Machine-learning estimates for real and hypothetical materials (not calculations).

[ML-r2SCAN] Lu₃Pd₁₂NbO₃₆ (Pm): net magnetic moment μ = 0.007 μ_B/atom
[ML-r2SCAN] Pr2Mn3Bi4S12 (P-1), (001) surface, from the bulk band edges (remark: 4f levels left out): electron affinity = 3.92 eV